Q: What does ML-HSE06 give for VSBr [C2/m]?
A: The estimated VBM–CBM gap is 1.6 eV.

Task: estimate the ML-HSE06 result for C10H20Br2CuS4O10 [P-1].
Answer: estimated VBM–CBM gap 3.0 eV